Machine-learning estimates, not calculations

With surrogate r²SCAN+rVV10, we obtain for Co$_{2}$B(211) grown on Pt(111) a work of interfacial separation of 4.8 J/m2.
With surrogate r²SCAN+rVV10, we obtain for P63/mmc AlTi4N3(0001) on Pm-3n V3Sb(100) a work of interfacial separation of 3.8 J/m2.
Calculations on C2/m TiO(201) on Cmc21 BaZnF4(010) with surrogate r²SCAN+rVV10 (remark: this method failed a lab check: work of separation) yield a work of interfacial separation of 1.1 J/m2.
With surrogate r²SCAN+rVV10, we obtain for Pd(111) grown on Hf$_{3}$AlN(021) a work of interfacial separation of 5.2 J/m2.
Calculations on Ce(111) on ReB2(10−10) (rhenium diboride structure) with surrogate r²SCAN+rVV10 (remark: this method has passed no lab check, and failed one on pairs that react) yield a work of separation (WoS) of 4.2 J/m2.
With surrogate r²SCAN+rVV10, we obtain for MnPd(110) grown on ZrGe$_{2}$(010) a work of interfacial separation of 3 J/m2.
With surrogate r²SCAN+rVV10, we obtain for Ce(001) on Hf-ended SrHfO3(010) (orthorhombic perovskite structure) (remark: this method failed a lab check: a work of adhesion's change between two substrates) a work of separation (WoS) of 1.7 J/m2.
Calculations on NiSi$_{2}$(111) grown on ZnSiN$_{2}$(120) with surrogate r²SCAN+rVV10 (remark: this method failed a lab check: work of separation) yield a work of interfacial separation of 2.1 J/m2.